Estimated by a model fitted to DFT

- Al2O3 (C2/m), Re migration by the vacancy mechanism, θ-phase, on Al's site, paired with a vacancy of Al, charge +1: ML-predicted DFT-HSE06 migration barrier 3.14 eV
- 3C-SiC (F-43m), Si-site B neighboring C-site Cl: estimated DFT-HSE06 (remark: shallow levels aren't counted) (2+/+) CTL above the VBM 1.91 eV
- monoclinic ZnGaInO4 (P2/m), Be interstitial neighboring a N interstitial, an ordered alloy: ML-predicted DFT-HSE06 (remark: shallow levels aren't counted) (4+/3+) CTL above the VBM 0.24 eV
- diamond cubic Si (Fd-3m), interstitial Cl next to interstitial Li: surrogate DFT-HSE06 E_bind (positive means attraction) for Cl_i⁰ + Li_i⁺ -> (Cl_i-Li_i)⁺ 0.36 eV
- monoclinic HfO2 (P2_1/c), Hf-site Re neighboring Hf-site W: ML-estimated DFT-HSE06 (remark: shallow levels aren't counted) (2-/3-) CTL above the VBM 5.29 eV
- 2H-AlN, Al-site K neighboring Al-site Sn: ML-DFT-HSE06 E_bind (positive means attraction) for K_Al²⁻ + Sn_Al⁺ -> (K_Al-Sn_Al)⁻ 1.04 eV
- monoclinic ZrO2 (P2_1/c), Zr-site Y neighboring the O self-interstitial: surrogate DFT-HSE06 E_bind (positive means attraction) for Y_Zr⁻ + O_i⁰ -> (Y_Zr-O_i)⁻ 0.28 eV
- monoclinic ZrHfO4 (Pc), O-site C neighboring Hf-site Li, an ordered alloy: ML-estimated DFT-HSE06 (remark: shallow levels aren't counted) (3-/5-) CTL above the VBM 4 eV
- 2H-WS2, W-site Ga neighboring a vanadium interstitial: ML-estimated DFT-HSE06 E_bind (positive means attraction) for neutral defects 3.66 eV
- c-In2O3, In-site Ca neighboring In-site Ta: ML-DFT-HSE06 E_bind (positive means attraction) for Ca_In⁻ + Ta_In²⁺ -> (Ca_In-Ta_In)⁺ 0.99 eV
- zinc-blende GaAs, Ga-site Ge neighboring As-site Si: ML-DFT-HSE06 E_bind (positive means attraction) for neutral defects 1.93 eV
- h-BN, B-site vacancy neighboring a Fe interstitial: ML-predicted DFT-HSE06 E_bind (positive means attraction) for V_B⁰ + Fe_i⁺ -> (V_B-Fe_i)⁺ 4.63 eV
- α-quartz SiO2 (P3221), interstitial Cu next to interstitial vanadium (V, which isn't a vacancy): ML-predicted DFT-HSE06 E_bind (positive means attraction) for Fermi energy at the valence band edge -2.08 eV
- cubic BAs, B-site Li neighboring B-site Sn: ML-estimated DFT-HSE06 E_bind (positive means attraction) for Li_B⁰ + Sn_B⁺ -> (Li_B-Sn_B)⁺ 0.54 eV
- rhombohedral AlLaO3 (R-3c), O-site C neighboring La-site Sn: estimated DFT-HSE06 (remark: shallow levels aren't counted) (0/-) CTL below the CBM 2.19 eV
- wurtzite GaN (P6_3mc), Ga-site Ba neighboring Ga-site Ca: estimated DFT-HSE06 E_bind (positive means attraction) for Ba_Ga⁻ + Ca_Ga⁻ -> (Ba_Ga-Ca_Ga)²⁻ -0.32 eV
- alpha-quartz GeO2, O-site Cl neighboring an O-site vacancy: estimated DFT-HSE06 E_bind (positive means attraction) for neutral defects 0.54 eV
- zinc-blende AlAs, V_As-mediated N_As diffusion, 1+ charge state: ML-predicted DFT-HSE06 migration barrier 2.69 eV
- zinc-blende InP, interstitial Pt diffusion, neutral charge state: ML-predicted DFT-r2SCAN migration barrier 0.74 eV
- GaSb (F-43m), Ti migration by the interstitial mechanism, zinc-blende, charge +1: ML-DFT-HSE06 migration barrier 1.39 eV
- β-Si3N4 (P6_3/m), N-site O neighboring Si-site Zr: estimated DFT-HSE06 (remark: shallow levels aren't counted) (+/-) CTL above the VBM 3.73 eV
- rock-salt MgO, interstitial Sb diffusion, 3+ charge state: ML-DFT-r2SCAN migration barrier 2.18 eV
- ceria (CeO2) (Fm-3m), Cl on O's site next to Sb on Ce's site: estimated DFT-HSE06 E_bind (positive means attraction) for Cl_O³⁺ + Sb_Ce⁺ -> (Cl_O-Sb_Ce)⁴⁺ 0.12 eV
- cubic Y2O3 (Ia-3), Y-site Be neighboring Y-site Zn: ML-predicted DFT-HSE06 (remark: shallow levels aren't counted) (0/-) CTL above the VBM 1.55 eV
- wurtzite ZnO (P6_3mc), Zn-on-O antisite neighboring the Zn self-interstitial: ML-predicted DFT-HSE06 E_bind (positive means attraction) for neutral defects 1.24 eV
- zinc-blende GaP, H interstitial neighboring a Li interstitial: surrogate DFT-HSE06 E_bind (positive means attraction) for neutral defects 2.21 eV
- diamond (C), O on a lattice site neighboring a F interstitial: ML-DFT-HSE06 E_bind (positive means attraction) for O_C⁻ + F_i⁻ -> (O_C-F_i)²⁻ 1.05 eV
- bromellite (BeO), O-site N neighboring a Be-site vacancy: surrogate DFT-HSE06 E_bind (positive means attraction) for Fermi energy at mid-gap -1.52 eV
- molybdenite (MoS2) (P6_3/mmc), Cu interstitial neighboring a H interstitial: ML-predicted DFT-HSE06 E_bind (positive means attraction) for neutral defects 1.21 eV